Estimated by a model fitted to DFT

| Compound | Theory | Remark | Work of separation [J m-2] |
|---|---|---|---|
| tetragonal Ti2N (111) grown on cubic ZrOS (100) | ML-predicted r2SCAN+rVV10 | this method failed a lab check: work of separation | 3.03 |
| tetragonal WSi2 (001) grown on AlB2-type YSi2 (10-11) | ML-predicted r2SCAN+rVV10 | - | 2.15 |
| CoSi2 (110)/Pd (111) interface | ML-predicted r2SCAN+rVV10 | this method has passed no lab check, and failed one on pairs that react | 4.24 |
| cubic MgAu (100) grown on tetragonal ZnGa2Te4 (100) | ML-predicted r2SCAN+rVV10 | this method failed a lab check: work of separation | 0.97 |
| cubic CoAl (110) grown on monoclinic LaTaO4 (001) | ML-predicted r2SCAN+rVV10 | this method failed a lab check: work of separation | 0.89 |
| cubic ZrIr3 (111) grown on tetragonal Bi2OS2 (001) | ML-predicted r2SCAN+rVV10 | this method failed a lab check: work of separation | 1.84 |
| TiO2 (110) (P4_2/mnm) grown on cubic K2O (110) | ML-predicted r2SCAN+rVV10 | - | 0.93 |
| L12 VRh3 (110) grown on α-Al (110) | ML-predicted r2SCAN+rVV10 | - | 5.48 |
| orthorhombic ScSi (010) grown on cubic TlBr (110) | ML-predicted r2SCAN+rVV10 | this method failed a lab check: work of separation | 1.03 |
| monoclinic TiO (20-1) grown on body-centered tetragonal In (101) | ML-predicted r2SCAN+rVV10 | - | 1.55 |
| Zr(0001) on BN(110) (zinc blende structure) | ML-predicted r2SCAN+rVV10 | this method failed its lab check | 2.7 |
| hexagonal Hf (10-10) grown on trigonal BeF2 (10-10) | ML-predicted r2SCAN+rVV10 | this method failed a lab check: work of separation | 1.45 |
| Pca21 HfO2(110) on Fm-3m TbN(100) | ML-predicted r2SCAN+rVV10 | - | 2.01 |
| C2/m CuAl(001) on F-43m CdS(110) | ML-predicted r2SCAN+rVV10 | this method failed a lab check: work of separation | 1.49 |
| B20 PdGa (111) grown on scheelite-type HfGeO4 (112) | ML-predicted r2SCAN+rVV10 | this method failed a lab check: work of separation | 1.58 |
| Pbam Bi2Al4O9(001) on R-3 BiI3(01-12) | ML-predicted r2SCAN+rVV10 | - | 0.56 |
| hexagonal NbSe2 (0001) grown on chalcopyrite CuAlTe2 (001) | ML-predicted r2SCAN+rVV10 | this method failed a lab check: work of separation | 0.21 |
| hcp Tl (10-10) grown on tetragonal Hf2Ge (101) | ML-predicted r2SCAN+rVV10 | - | 1.65 |
| I4/mcm Ba3SiO5(112) on R3m GeTe(11-20) | ML-predicted r2SCAN+rVV10 | - | 0.42 |
| cuprite Cu2O (110) grown on monoclinic ScTaO4 (110) | ML-predicted r2SCAN+rVV10 | - | 1.24 |
| TiSi2 (001) (Fddd) grown on orthorhombic ScSi (010) | ML-predicted r2SCAN+rVV10 | - | 2.55 |
| Ima2 Ba2In2O5(100) on F-43m CdS(100) | ML-predicted r2SCAN+rVV10 | - | 2.29 |
| rhombohedral LiPb (10-11) grown on tetragonal Pr2O2Te (101) | ML-predicted r2SCAN+rVV10 | this method failed a lab check: work of separation | 0.87 |
| trigonal MgCl2 (0001) grown on wurtzite-stannite Cu2MgSiSe4 (110) | ML-predicted r2SCAN+rVV10 | - | 0.18 |
| monoclinic Pt5Se4 (001) grown on cubic LaH2 (110) | ML-predicted r2SCAN+rVV10 | - | 1.77 |
| fcc Au (111) grown on cubic TbHg (100) | ML-predicted r2SCAN+rVV10 | - | 3.19 |
| Ag(001) on VSi2(0001) (C40 structure) | ML-predicted r2SCAN+rVV10 | this method has passed no lab check, and failed one on pairs that react | 2.13 |
| fcc Co (110) grown on monoclinic MgWO4 (010) | ML-predicted r2SCAN+rVV10 | this method failed a lab check: work of separation | 0.94 |
| tetragonal NbP (001) grown on cubic BaTe (100) | ML-predicted r2SCAN+rVV10 | this method failed a lab check: work of separation | 1.41 |
| La(001) on HfO2(101) (tetragonal zirconia structure) | ML-predicted r2SCAN+rVV10 | this method failed a lab check: a work of adhesion's change between two substrates | 1.4 |
| Re(0001) on MgWO4(010) (wolframite structure) | ML-predicted r2SCAN+rVV10 | this method failed a lab check: a work of adhesion's change between two substrates | 1.1 |
| cubic LaRu2 (100) grown on orthorhombic ZrPtGe (100) | ML-predicted r2SCAN+rVV10 | - | 3.68 |